Surrogate-model predictions

| crystal | symmetry | case | theory | result |
|---|---|---|---|---|
| h-BN | P6₃/mmc | magnesium-molybdenum pair (Mg_B–Mo_B) | estimated HSE06 | binding energy (positive if they attract) (Mg_B(-1) + Mo_B(-1) → Mg_B–Mo_B(-2)) 0.15 eV |
| alpha-Al₂O₃ | - | aluminum-rhenium pair (Al_O–Re_Al) | ML-predicted HSE06 | binding energy (positive if they attract) (between neutral defects) 3.11 eV |
| β-Ga₂O₃ | - | manganese-nickel pair (Mn_Ga–Niᵢ) | estimated HSE06 | binding energy (positive if they attract) (between neutral defects) 1.44 eV |
| 4H-SiC | - | boron-indium pair (B_C–In_C) | ML-HSE06 | binding energy (positive if they attract) (between neutral defects) 1.59 eV |
| monoclinic ZrO₂ | - | cobalt-hydrogen pair (Coᵢ–Hᵢ) | estimated HSE06 | binding energy (positive if they attract) (Co_i(0) + H_i(-1) → Co_i–H_i(-1)) 0.36 eV |
| baddeleyite-type HfO₂ | - | tellurium-lithium pair (Te_O–Liᵢ) | ML-predicted HSE06 | binding energy (positive if they attract) (Te_O(+6) + Li_i(+1) → Te_O–Li_i(+7)) -0.93 eV |